Rough figures, taken from calculations and perturbed at random

* InGaZnO4 (P2/m), V_In defect directly beside substitutional Ga on the Zn site, an ordered alloy: approximate HSE06 (remark: Ga_Zn–v_In(0) can rearrange into a lower defect; Ga_Zn–v_In can rearrange into a lower defect; the host may rearrange around v_In(0)) neutral-state association energy 1.71 eV
* zinc-blende GaAs, nearest-neighbor pair of Sn on the Ga site and Se in place of one As atom: approximate HSE06 binding energy associated with Se_As(+1) + Sn_Ga(+1) → Se_As–Sn_Ga(+2) -0.8 eV
* polar orthorhombic HfO2, -1 state of P in interstitial configuration: approximate r2SCAN migration barrier (along [1 0 0]) 0.27 eV
* rutile GeO2, Al on Ge's site next to Al on Ge's site: approximate HSE06 pair binding energy (Al_Ge(0) + Al_Ge(0) → Al_Ge–Al_Ge(0)) 0.46 eV